Task: estimate the ML-r²SCAN+U result for Na4Cu6O5 in P31c.
Answer: hole effective mass m_p* 5 m_e